A fitted model's guesses for materials that may not exist:

According to ML-r2SCAN, quasi-harmonic to first order, the La-Mg-Ag-Sn compound La2MgAg3Sn4 in P-4m2 has a mean linear thermal expansion at 300 K by r2SCAN of 15.1 10⁻⁶/K.

According to ML-r2SCAN, quasi-harmonic to first order, ordered Hf0.5Zr1.5Si in Fmm2 has a mean linear thermal expansion at 300 K by r2SCAN of 7.2 10⁻⁶/K.

At the ML-r2SCAN level, Sc2(SeO4)3 in R-3 shows a mean linear thermal expansion at 300 K of 7.7 ppm/K.

At the ML-r2SCAN, quasi-harmonic to first order level, the platinum hafnium oxide Pt2HfO6 in P42/mnm shows a mean linear thermal expansion at 300 K by r2SCAN of 2.5 10⁻⁶/K.

At the ML-r2SCAN, quasi-harmonic to first order level, the strontium lanthanum scandium oxide Sr2LaScO5 in P21/c shows a mean linear thermal expansion at 300 K by r2SCAN of 10.6 10⁻⁶/K.

According to ML-r2SCAN, quasi-harmonic to first order, Sn5B3Mo10P2 in P-1 has a mean linear thermal expansion at 300 K by r2SCAN of 7.7 10⁻⁶/K.

At the ML-r2SCAN, quasi-harmonic to first order level, the iron cobalt boride Fe3Co2B10 in R-3m shows a mean linear thermal expansion at 300 K by r2SCAN of 6.8 10⁻⁶/K.

At the ML-r2SCAN, quasi-harmonic to first order level, the vanadium niobium oxide V5NbO12 in I-4m2 shows a mean linear thermal expansion at 300 K by r2SCAN of 4.3 10⁻⁶/K.

At the ML-r2SCAN+rVV10, quasi-harmonic to first order level, Zn3In3TeAs3Se2 in P1 shows a mean linear thermal expansion at 300 K by r2SCAN of 6.6 10⁻⁶/K.

According to ML-r2SCAN, quasi-harmonic to first order, the gallium titanium nitride GaTi3N2 in P63/mmc has a mean linear thermal expansion at 300 K by r2SCAN of 8.0 10⁻⁶/K.

At the ML-r2SCAN+rVV10, quasi-harmonic to first order level, Ca5La2In3Ni4Sb in Amm2 shows a mean linear thermal expansion at 300 K by r2SCAN of 14.5 10⁻⁶/K.

At the ML-r2SCAN level, Cd3Cu6SiBi2S12 in Cm shows a mean linear thermal expansion at 300 K of 10.3 ppm/K.

According to ML-r2SCAN, C8H14N2O9Sr in C2/c has a mean linear thermal expansion at 300 K of 18.4 ppm/K.

At the ML-r2SCAN, quasi-harmonic to first order level, the Co-Ag compound CoAg in Pnma shows a mean linear thermal expansion at 300 K by r2SCAN of 17.9 10⁻⁶/K.

According to ML-r2SCAN, quasi-harmonic to first order, Al4AsP3 in P-43m has a mean linear thermal expansion at 300 K by r2SCAN of 3.7 10⁻⁶/K.

According to ML-r2SCAN+rVV10, quasi-harmonic to first order, the hafnium potassium sulfide Hf3K2S2 in R-3m has a mean linear thermal expansion at 300 K by r2SCAN of 15.1 10⁻⁶/K.

At the ML-r2SCAN, quasi-harmonic to first order level, the Ac-Ta compound AcTa2 in Cmm2 shows a mean linear thermal expansion at 300 K by r2SCAN of 8.3 10⁻⁶/K.

According to ML-r2SCAN, quasi-harmonic to first order, the indium carbide In8C in Pmma has a mean linear thermal expansion at 300 K by r2SCAN of 20.8 10⁻⁶/K.

At the ML-r2SCAN level, Cu2BeGeSe4 in I-42m shows a mean linear thermal expansion at 300 K of 10.0 ppm/K.

According to ML-r2SCAN, the Sc-Al-Fe-Pt compound ScAlFe3Pt4 in R3m has a mean linear thermal expansion at 300 K of 10.6 ppm/K.

At the ML-r2SCAN, quasi-harmonic to first order level, Al16SiS15 in I-43m shows a mean linear thermal expansion at 300 K by r2SCAN of 6.0 10⁻⁶/K.

According to ML-r2SCAN, quasi-harmonic to first order, Na2VF5 in C2/c has a mean linear thermal expansion at 300 K by r2SCAN of 25.9 10⁻⁶/K.

At the ML-r2SCAN+rVV10, quasi-harmonic to first order level, the zinc tin sulfide Zn2SnS4 in I-42m shows a mean linear thermal expansion at 300 K by r2SCAN of 8.4 10⁻⁶/K.

At the ML-r2SCAN, quasi-harmonic to first order level, Mg13Cu2Ni7Ge14Pt in P3m1 shows a mean linear thermal expansion at 300 K by r2SCAN of 15.4 10⁻⁶/K.

At the ML-r2SCAN, quasi-harmonic to first order level, the magnesium lanthanum nitride MgLa4N5 in I4/m shows a mean linear thermal expansion at 300 K by r2SCAN of 12.7 10⁻⁶/K.

At the ML-r2SCAN level, the rubidium radium arsenide RbRaAs in Pnma shows a mean linear thermal expansion at 300 K of 21.4 ppm/K.

According to ML-r2SCAN+rVV10, quasi-harmonic to first order, the lithium magnesium chloride Li2MgCl4 in Fd-3m has a mean linear thermal expansion at 300 K by r2SCAN of 28.7 10⁻⁶/K.

At the ML-r2SCAN, quasi-harmonic to first order level, the magnesium phosphide MgP2 in P43212 shows a mean linear thermal expansion at 300 K by r2SCAN of 5.4 10⁻⁶/K.

According to ML-r2SCAN, quasi-harmonic to first order, the lanthanum molybdenum nitride LaMoN3 in Pnma has a mean linear thermal expansion at 300 K by r2SCAN of 9.8 10⁻⁶/K.

At the ML-r2SCAN, quasi-harmonic to first order level, TiTa2C3 in P-3m1 shows a mean linear thermal expansion at 300 K by r2SCAN of 5.9 10⁻⁶/K.

According to ML-r2SCAN+rVV10, quasi-harmonic to first order, the potassium sodium lithium phosphide K2NaLi15P6 in I41 has a mean linear thermal expansion at 300 K by r2SCAN of 29.1 10⁻⁶/K.

According to ML-r2SCAN, quasi-harmonic to first order, Mn3Al13CoSi3Mo3 in C2 has a mean linear thermal expansion at 300 K by r2SCAN of 10.7 10⁻⁶/K.